Estimates, from a fitted model

Columns: ML-estimated band gap [electronvolts]; ML-estimated bulk modulus [GPa]
ZnFe2Se4 0.52, 48
Ga1.87Ti0.13O3 4.73, 190
BaCeCuS0.9Se2.1 [Pnma] 1.67, 50
In0.97Ga0.03As 0.43, 59
AlTlS3 [P21/c] 2.35, 23
Ba3Si0.95Ge0.05I2 0.87, 22
Ba2FeGe2Se6O 1.86, 37
Pb0.15Ba0.85CuTeF 1.82, 47
Al0.9In0.1P0.5Sb0.5 1.65, 70
MgLi9Ni2N5 1.57, 68
SnBi3YbTe7 0.23, 37
RbCdCO3F0.9I0.1 [P-6m2] 4.91, 59
CuMo0.56W0.44O4 2.13, 120
ordered VTe0.5S1.5 0.46, 47
LiSrSb3S6 1.71, 31
Ga0.5B0.5N 4.84, 250